Surrogate-model predictions

formula, space group, case, theory, result
baddeleyite-type HfO2, -, single La atom replacing Hf directly beside F on the O sublattice, ML-estimated HSE06, binding energy in the neutral charge state 5.35 eV
wurtzite AlN, -, S on N's site next to Sr on Al's site, ML-estimated HSE06, binding energy (positive if they attract) (S_N(+1) + Sr_Al(+1) → S_N–Sr_Al(+2)) -0.06 eV
cubic InP, F-43m, Ga occupying one P site paired with the Se_P substitutional defect at nearest-neighbour distance, ML-HSE06, stabilization energy of the pair in Ga_P(+1) + Se_P(+1) → Ga_P–Se_P(+2) -0.09 eV
HfZrO4, Pc, "Ga substituting for Hf and Mn occupying one Zr site side by side, an ordered alloy", ML-HSE06, binding energy (positive if they attract) (between neutral defects) 0.64 eV
zinc-blende GaP, -, F on P's site next to Te on P's site, ML-predicted HSE06, binding energy (positive if they attract) (between neutral defects) 1.21 eV
alpha-SnO, P4/nmm, F at a site normally held by O next to Mg on the Sn sublattice, estimated HSE06, binding energy (positive if they attract) (Fermi level at the conduction band's bottom) 0.69 eV
wurtzite GaN, -, Na_Ga-W_Ga pair, ML-predicted HSE06, "binding energy, neutral complex from neutral partners 5.2 eV"
"hafnon, HfSiO4", -, Sc substituting for Hf with a vacancy on the Si sublattice as its nearest neighbour, estimated HSE06, pair binding energy (Sc_Hf(-1) + v_Si(-1) → Sc_Hf–v_Si(-2)) -0.1 eV
"SiGe, ordered as zinc blende (the real alloy is random)", -, 1NN complex of the Ga_Ge substitutional defect with the Li_i defect, ML-estimated HSE06, binding energy of the complex formed via Ga_Ge(-1) + Li_i(+1) → Ga_Ge–Li_i(0) 0.47 eV
rutile TiO2, P42/mnm, Sr on the Ti sublattice in the first coordination shell of one I atom in place of a host O atom, ML-predicted HSE06, neutral complex dissociation energy 3.06 eV
alpha-quartz SiO2, P3221, Si_O-Si_O complex, ML-predicted HSE06, pair binding energy at total charge +2 5.12 eV
cubic Sc2O3, -, In atom occupying a Sc site next to a K_i interstitial, surrogate HSE06, binding energy (positive if they attract) (In_Sc(-2) + K_i(+1) → In_Sc–K_i(-1)) 0.97 eV
4H-SiC, P63mc, nearest-neighbor pair of S replacing a C atom and K substituting for Si, ML-predicted HSE06, binding energy (positive if they attract) (K_Si(-1) + S_C(+2) → K_Si–S_C(+1)) 2.06 eV
zinc-blende AlAs, -, missing Al atom beside a Mg_Al substitution, surrogate HSE06, Fermi-level-dependent binding energy at mid-gap -0.07 eV
Si-I, -, P_Si-Na_i complex, surrogate HSE06, binding energy (positive if they attract) (between neutral defects) 0.07 eV
α-Al2O3, -, F at an interstitial site with C substituting for O as its nearest neighbour, ML-predicted HSE06, "complex binding energy, C_O(+3) + F_i(-1) → C_O–F_i(+2) 3.34 eV"
h-BN, -, nearest-neighbor pair of Se at a N site and As replacing a N atom, ML-estimated HSE06, binding energy (positive if they attract) (As_N(0) + Se_N(0) → As_N–Se_N(0)) 0.61 eV
zincite (ZnO), -, Ba_Zn substitutional defect adjacent to the Ag-on-Zn substitution, estimated HSE06, binding energy of the neutral pair 0.15 eV
C (carbon), Fd3̄m, vanadium at a substitutional site paired with aluminum at a substitutional site, estimated HSE, complex binding energy (> 0 is attractive) for (Al_C-vanadium_C)⁻² formed from Al_C⁻¹ + vanadium_C⁻¹ -1.67 eV
sphalerite (ZnS), -, F_S-La_Zn pair, surrogate HSE06, binding energy for E_F pinned at the conduction band's bottom 1.5 eV
zinc-blende BAs, -, Al_B-Ni_i complex, surrogate HSE06, fixed-charge binding energy for Al_B(0) + Ni_i(0) → Al_B–Ni_i(0) 0.07 eV
alpha-quartz GeO2, -, Al_Ge-S_O complex, estimated HSE06, equilibrium binding energy at the conduction band's bottom 0 eV
bixbyite Y2O3, -, single Fe interstitial directly beside Ca occupying one Y site, ML-estimated HSE06, binding energy for Ca_Y(-1) + Fe_i(+3) → Ca_Y–Fe_i(+2) 1.3 eV
bixbyite In2O3, -, nearest-neighbor pair of a Ge atom occupying an In site and C on the In site, ML-HSE06, binding energy (attraction positive) for C_In(+1) + Ge_In(+1) → C_In–Ge_In(+2) 0.35 eV
zinc-blende CdTe, F-43m, Ag on Cd's site next to P on Cd's site, surrogate HSE06, binding energy (positive if they attract) (between neutral defects) 1.58 eV
monoclinic Ga2O3, -, first-neighbour pair formed by Al occupying one Ga site and an interstitial Ni atom, ML-estimated HSE06, Fermi-level-dependent binding energy at the host's own trapped hole's level 0.01 eV
rutile SnO2, -, vacancy left by a missing Sn atom with one Ge atom in place of a host Sn atom as its nearest neighbour, ML-HSE06, binding energy (positive if they attract) (Ge_Sn(0) + v_Sn(-1) → Ge_Sn–v_Sn(-1)) 0.57 eV
zinc-blende GaAs, -, Zr on the Ga sublattice immediately neighbouring Mg at a site normally held by Ga, estimated HSE06, stabilization energy of the pair in Mg_Ga(-1) + Zr_Ga(+1) → Mg_Ga–Zr_Ga(0) 0.3 eV
hexagonal La2O3, P-3m1, Nb on La's site next to Sr on La's site, ML-predicted HSE06, binding energy (positive if they attract) (Nb_La(+2) + Sr_La(-1) → Nb_La–Sr_La(+1)) 0.45 eV
bulk 2H-WS2, -, La atom occupying a W site paired with Ti substituting for W, ML-predicted HSE06, binding energy (positive if they attract) (La_W(0) + Ti_W(-1) → La_W–Ti_W(-1)) 0.89 eV
monoclinic ZrO2, -, complex of Nb on the Zr site and Zn at a Zr site, ML-HSE06, binding energy (positive if they attract) (Nb_Zr(0) + Zn_Zr(-2) → Nb_Zr–Zn_Zr(-2)) 0.16 eV
bulk 2H-MoS2, -, complex of a vacancy left by a missing S atom and a single Cu interstitial at nearest-neighbour separation, estimated HSE06, neutral complex dissociation energy 1.84 eV